These calculated values have been blurred a little, so none is exact

We ran approximate HSE06 on the Mg_Zn-Zn_Ga pair in crystalline InGaZnO4, with Ga and Zn ordered in rows and found that its stabilization energy of the pair in Mg_Zn(0) + Zn_Ga(-1) → Mg_Zn–Zn_Ga(-1) is 0.04 eV.

When a complex of C occupying one O site and Al occupying one Zr site at nearest-neighbour separation in monoclinic ZrO2 is calculated with approximate HSE06, the defect-pair binding energy for Al_Zr(-1) + C_O(+3) → Al_Zr–C_O(+2) is 3.15 eV.